Properties predicted by machine learning for materials that may not exist:

compound; space group; functional; elastic tensor component C44 [GPa]
Sn3TeC2; P63/mmc; ML-r2SCAN; 8.8
Al₃Ba₃P₅; R3̄c; ML-r2SCAN+rVV10; 23.1
Ir₆PbO₁₁; Cc; ML-r2SCAN+U; 76.8
La₁₂Y₄ZnTe₆Ir₃Se₅; Pmm2; ML-r2SCAN+rVV10; 31.8